Machine-learning estimates, not calculations

According to surrogate r2SCAN+rVV10, Be (0001) on a MgSiN$_2$ (100) substrate (remark: this method failed its lab check) has an ideal work of separation of 1.71 J m⁻².